Predictions of a model fitted to DFT (not first-principles results)

ML-r2SCAN+rVV10 run on glassy Cu–Si–O (18 at.% Cu, 75 at.% Si and 7 at.% O, 2.511 g/cm3) (remark: a learned potential made the glass) finished: Young's modulus = 121 GPa
ML-r²SCAN run on HoAu2V3O12 (No. 15) finished: K_0 = 57 GPa